Machine-learning estimates, not calculations

Q: What does ML-predicted HSE give for the Crᵢ–Si_Ga pair in zinc-blende gallium(III) arsenide?
A: The binding energy (positive if they attract) (Si_Ga(+1) + Cr_i(0) → Si_Ga–Cr_i(+1)) is 0.2 eV.

Task: estimate the ML-HSE result for the Mo_Ga–In_Ga pair in beta-gallia (space group C2/m).
Answer: binding energy (positive if they attract) (In_Ga(0) + Mo_Ga(+3) → In_Ga–Mo_Ga(+3)) -0.08 eV